# Neural-network predictions for real and hypothetical materials

1. GaGeAsSe glass (atomic ratio Ga:Ge:As:Se = 25:42:26:7): ML-r2SCAN+D3 (remark: a learned potential made the glass) formation energy -0.21 eV atom⁻¹
2. La2Er2Mg2InGa (P-4m2): ML-r2SCAN, quasi-harmonic to first order average linear CTE at 300 K (r2SCAN) 13.3 10⁻⁶/K